Estimated by a model fitted to DFT

## rutile SnO2, Zn on the Sn sublattice directly beside the C_O substitutional defect
ML-predicted HSE06 results
remark: shallow levels aren't counted
transition level above valence band (+5/+4): 0.54 eV

## β-Ga2O3 in C2/m, nearest-neighbor pair of Si at an O site and K in place of one Ga atom
ML-estimated HSE06 results
remark: shallow levels aren't counted
0/-1 thermodynamic level (from VBM): 3.55 eV

## h-BN in P63/mmc, Cl substituting for N as a nearest neighbour of C at a site normally held by B
surrogate HSE06 results
remark: shallow levels aren't counted
E(+3/+2) − E_VBM: 1.18 eV

## hafnon, HfSiO4, C on O's site next to Re on Si's site
ML-HSE06 results
remark: shallow levels aren't counted
thermodynamic charge transition level (-1/-2) from the valence band: 5.81 eV

## ferroelectric orthorhombic hafnium dioxide, Ti at the Hf position complexed with vanadium in an interstitial position
estimated HSE06 hybrid DFT results
remark: shallow levels aren't counted
transition level ε(2-/3-) measured from the VBM: 5.41 eV

## α-quartz GeO2 in P3121, B_Ge substitution next to substitutional nickel on the germanium sublattice
surrogate HSE06 results
remark: shallow levels aren't counted
transition level above valence band (+2/+1): 0.04 eV

## cubic AlAs, complex of Fe at an Al site and an As_i interstitial
ML-HSE06 results
remark: shallow levels aren't counted
ε(+1/0) − E_V: 0.63 eV

## cubic diamond (C), F interstitial paired with interstitial O
ML-estimated HSE06 results
remark: shallow levels aren't counted
transition level above valence band (-1/-3): 5.11 eV

## 4H-SiC, extra C atom between lattice sites and a single Pt atom replacing Si on neighbouring sites
ML-predicted HSE06 results
remark: shallow levels aren't counted
(+2/+1) level measured from the valence band maximum: 0.39 eV

## silicon, Sb_Si-Fe_i complex
estimated HSE06 results
remark: shallow levels aren't counted
transition level above valence band (+2/+1): 0.34 eV

## SiGe, ordered as zinc blende (the real alloy is random), complex of As replacing a Si atom and a C atom at an interstitial site
surrogate HSE06 results
remark: shallow levels aren't counted
0/-1 level relative to the VBM: 0.66 eV

## 2H-WS2, Cd_W-F_S complex
ML-estimated HSE06 results
remark: shallow levels aren't counted
0/-1 thermodynamic level (from VBM): 0.26 eV

## α-Al2O3, one Ga atom in place of a host Al atom as a nearest neighbour of one W atom in place of a host Al atom
ML-HSE06 results
remark: shallow levels aren't counted
ε(+1/0) referenced to the valence band edge: 5.21 eV

## 2H-MoS2, Sr on Mo's site next to interstitial Cl
ML-HSE06 results
remark: shallow levels aren't counted
ε(+1/0) referenced to the valence band edge: 0.13 eV

## cuprite (Cu2O), Fe on Cu's site next to interstitial Cu
estimated HSE06 results
remark: shallow levels aren't counted
E(+2/+1) − E_VBM: 0.41 eV

## Si2N2O in Cmc21, Y_Si-V_O complex
ML-predicted HSE06 results
remark: shallow levels aren't counted
transition level above valence band (-1/-2): 6.41 eV